Machine-learning estimates, not calculations

Crystal & Method & Remark & Work of separation [J/m²] \\
\hline
body-centered cubic W(110)/orthorhombic K$_{2}$PtS$_{2}$(011) interface & surrogate r2SCAN+rVV10 & this method failed a lab check: work of separation & 0.96 \\
Au(001)/Co-terminated CoSi(111) interface & surrogate r2SCAN+rVV10 & this method has passed no lab check, and failed one on pairs that react & 2.63 \\
C2/c ZrMo2O8(001) on Pnnm InS(100) & surrogate r2SCAN+rVV10 & - & 0.36 \\
P63/mmc Ti2AlC(0001) on F-43m ZnS(110) & surrogate r2SCAN+rVV10 & this method failed a lab check: work of separation & 2.98 \\
enargite-type Cu$_{3}$PSe$_{4}$(110)/hexagonal AlN(10-10) interface & surrogate r2SCAN+rVV10 & - & 0.91 \\
P63/mmc C(0001) on Cmc21 Ag2GeS3(100) & surrogate r2SCAN+rVV10 & this method failed a lab check: work of separation & 0.29 \\
cubic Laves phase LuIr$_{2}$(111)/zircon-type NbBO$_{4}$(110) interface & surrogate r2SCAN+rVV10 & this method failed a lab check: work of separation & 2.87 \\
Pm-3m LaCd(100) on C2/m Gd3BiO3(100) & surrogate r2SCAN+rVV10 & this method failed a lab check: work of separation & 2.04 \\